Rough figures, taken from calculations and perturbed at random

At the approximate r2SCAN level, the 0 state of W atom at an interstitial site in SiC (4H) shows a diffusion barrier (within the (0 0 1) plane) of 3.21 eV.

According to approximate HSE06, the Zr_Hf-Zr_Hf complex in HfO2 (Pca21) has a transition level above valence band (0/-1) of 5.47 eV.

At the approximate HSE06 level, a complex of tin in place of one gallium atom and a V_In vacancy in InGaZnO4 (P2/m) (an ordered alloy) (remark: Sn_Ga–v_In(-1) can rearrange into a lower defect; Sn_Ga–v_In(-2) can rearrange into a lower defect; Sn_Ga–v_In can rearrange into a lower defect) shows a ε(-1/-2) − E_V of 1.17 eV.

At the approximate r2SCAN level, Sn(i)(+4) in GeO2 (α-quartz) (remark: r2SCAN's barrier changed by -0.35 eV from the smaller supercell to the larger, so it may not be converged in the cell's size) shows a migration barrier (along [0 0 1]) of 0.94 eV.

According to approximate HSE06, the F_O-Sn_Si complex in low quartz (SiO2) (remark: the host may rearrange around F_O(0)) has a neutral complex dissociation energy of 2.14 eV.

According to approximate HSE06, P on the Ge site paired with P at a Ge site in germanium has a fixed-charge binding energy (q = 0) of 0.47 eV.

At the approximate r2SCAN level, mobile interstitial Au, q = -1 in BN (F-43m) (zinc-blende) shows a long-range migration barrier (in all three dimensions) of 5.47 eV.

At the approximate r2SCAN level, Si atom at an interstitial site, q = 0 in zinc-blende AlAs (remark: At the highest saddle the closed shell isn't the lowest electronic state; If the spin changes on the way, to 2 unpaired electrons, the barrier in r2SCAN could be as low as 0.52 eV) shows a migration energy (in all three dimensions) of 0.93 eV.

At the approximate HSE06 level, a nearest-neighbor pair of Zr substituting for Al and Ga substituting for Al in wurtzite AlN shows a ε(0/-1) measured down from the conduction band edge of 0.18 eV.

At the approximate HSE06 level, a complex of a vacancy left by a missing Mo atom and substitutional Cl on the S site at nearest-neighbour separation in 2H-MoS2 (P63/mmc) (remark: Cl_S–v_Mo(-3) may not be converged) shows a position of the -2/-3 level above the VBM of 1.29 eV.

At the approximate HSE06 level, Fe on Ga's site next to a vacancy of Ga in wurtzite GaN shows a binding energy (positive if they attract) (Fe_Ga(0) + v_Ga(+1) → Fe_Ga–v_Ga(+1)) of 0.21 eV.

According to approximate HSE06, the nearest-neighbour configuration of Al substituting for Ga and the Sn_Ga substitutional defect in β-Ga2O3 (C2/m) has a binding energy (positive if they attract) (between neutral defects) of -0.07 eV.

At the approximate HSE06 level, the Al_Zr-Ca_Zr pair in monoclinic ZrO2 (P21/c) (remark: the host may rearrange around Al_Zr–Ca_Zr(-1); the host may rearrange around Ca_Zr(0)) shows a binding energy (positive if they attract) (Al_Zr(-1) + Ca_Zr(0) → Al_Zr–Ca_Zr(-1)) of 1.2 eV.

At the approximate HSE06 level, Ni interstitial carrying total charge 0 in rock-salt MgO shows a diffusion barrier (in all three dimensions) of 0.99 eV.

According to approximate r2SCAN, the +1 state of the Cu interstitial in LiTaO3 (rhombohedral) has a long-range migration barrier (within the (0 0 1) plane) of 0.75 eV.

According to approximate HSE06, Cl on S's site next to Mo on W's site in bulk 2H-WS2 has a charge-conserving binding energy for Cl_S(0) + Mo_W(0) → Cl_S–Mo_W(0) of 0.33 eV.

At the approximate HSE06 level, the N_P-Zn_Ga complex in zinc-blende GaP shows a complex binding energy with E_F at the conduction band's bottom of 0.56 eV.

At the approximate HSE06 level, Au on Si's site next to interstitial vanadium (V, which isn't a vacancy) in diamond cubic Si (Fd-3m) shows a binding energy (positive if they attract) (Au_Si(-1) + vanadium_i(+1) → Au_Si–vanadium_i(0)) of 1.72 eV.

At the approximate HSE06 level, Mn_int carrying total charge 0 in C (diamond-cubic, unpaired electrons: 1) (remark: If the spin changes on the way, to 3 unpaired electrons, the barrier in r2SCAN could be as low as 1.38 eV; If the spin changes on the way, to 3 unpaired electrons, the barrier in HSE06 could be as low as 0.82 eV) shows a rate-limiting migration barrier (in all three dimensions) of 0.87 eV.

According to approximate r2SCAN, vacancy-mediated Na_Zn (V_Zn partner) in charge state -3 in zinc-blende ZnSe (remark: The guest and the vacancy have formal charges of one sign, so they may repel, and be kept together only by the definition; In r2SCAN a form with the empty site further from the guest, or the host further rearranged, lies up to 0.2 eV below the lowest compact form; The r2SCAN search in 128 sites also met a path whose top is at only about 1.0 eV) has a kinetic barrier to long-range diffusion (in all three dimensions) of 0.91 eV.

At the approximate HSE06 level, the nearest-neighbour pair of one W atom in place of a host Hf atom and the F-on-O substitution in Hf0.5Zr0.5O2 in hafnia's polar orthorhombic form, with Hf and Zr in alternate (001) planes shows an energy of the +1/0 transition above the valence band top of 4.88 eV.

At the approximate r2SCAN level, diffusing Fe interstitials with charge +2 in ZnO (P63mc) (wurtzite, unpaired electrons: 4) shows a migration barrier (within the (0 0 1) plane) of 0.78 eV.

At the approximate HSE06 level, a nearest-neighbor pair of N on the O site and Hf replacing an Al atom in θ-Al2O3 shows a Fermi-level-dependent binding energy at the conduction band's bottom of 0.01 eV.

According to approximate HSE06, the O_i-O_i pair in hexagonal La2O3 (P-3m1) (remark: the host may rearrange around O_i(+2)) has a Fermi-level-dependent binding energy at the host's own trapped hole's level of -1.49 eV.

At the approximate HSE06 level, a Sb atom occupying a Si site next to Sn on the Ge site in zinc-blende SiGe (an ordered alloy) (remark: Sn_Ge(0) can rearrange into a lower defect) shows a binding energy for all-neutral constituents of -0.09 eV.

According to approximate HSE06, the first-neighbour pair formed by one S atom in place of a host As atom and the As-on-Ga substitution in zinc-blende GaAs has a complex binding energy with E_F at the conduction band's bottom of 1.12 eV.

According to approximate HSE06, Ca substituting for La and F on the O sublattice side by side in rhombohedral perovskite LaAlO3 has a binding energy (Fermi level at mid-gap) of 0.64 eV.

At the approximate HSE06 level, F occupying one O site with N occupying one O site as its nearest neighbour in bixbyite In2O3 shows a ε(+2/+1) above the valence band maximum of 1.49 eV.